Estimated by a model fitted to DFT

## Ge [Fd-3m, no. 227], Si interstitial migration, diamond-cubic, -2 charge state
ML-DFT-r2SCAN results
migration barrier: 0.71 eV

## In2O3 [Ia-3, no. 206], diffusion of O-site Cl via O vacancies, bixbyite, +1 charge state
ML-DFT-r2SCAN results
migration barrier: 2.62 eV

## BeO [P63mc], I migration by the vacancy mechanism, wurtzite, on O's site, paired with a vacancy of O, charge +3
surrogate DFT-r2SCAN results
migration barrier: 3.52 eV

## BN [F-43m, no. 216], Ru interstitial migration, zinc-blende, +2 charge state
ML-estimated DFT-HSE06 results
migration barrier: 3.19 eV

## MoS2 [P6_3/mmc, no. 194], Ta interstitial migration, bulk 2H, +3 charge state
ML-estimated DFT-HSE06 results
migration barrier: 1.49 eV

## Ir [Fm-3m], Br migration by the vacancy mechanism, fcc, on Ir's site, paired with a vacancy of Ir
estimated DFT-r2SCAN results
migration barrier: 1.94 eV

## Si [Fd-3m, no. 227], Sb interstitial migration, diamond-cubic, -1 charge state
ML-predicted DFT-r2SCAN results
migration barrier: 0.8 eV

## BAs [F-43m, no. 216], Zr interstitial migration, zinc-blende, +4 charge state
ML-predicted DFT-HSE06 results
migration barrier: 2.78 eV

## AlAs [F-43m, no. 216], vanadium interstitial migration, zinc-blende, +1 charge state
ML-predicted DFT-r2SCAN results
migration barrier: 1.12 eV

## SrTiO3 [I4/mcm], As migration by the vacancy mechanism, tetragonal, on O's site, paired with a vacancy of O, charge +1
surrogate DFT-r2SCAN results
migration barrier: 1.47 eV

## HfO2 [Pca21], As migration by the vacancy mechanism, polar orthorhombic, on O's site, paired with a vacancy of O, charge -1
ML-predicted DFT-r2SCAN results
migration barrier: 3.09 eV

## CdTe [F-43m, no. 216], Si interstitial migration, zinc-blende, +4 charge state
estimated DFT-r2SCAN results
migration barrier: 1.32 eV

## Y2O3 [Ia-3, no. 206], diffusion of O-site I via O vacancies, bixbyite, +1 charge state
ML-estimated DFT-r2SCAN results
migration barrier: 3.02 eV

## ZnS [F-43m, no. 216], diffusion of S-site Br via S vacancies, zinc-blende, -1 charge state
ML-DFT-HSE06 results
migration barrier: 2.87 eV

## TiO2 [P4_2/mnm, no. 136], diffusion of Ti-site Zn via Ti vacancies, rutile, -6 charge state
surrogate DFT-r2SCAN results
migration barrier: 1.58 eV

## ZnSe [F-43m, no. 216], S interstitial migration, zinc-blende, neutral
ML-DFT-r2SCAN results
migration barrier: 0.61 eV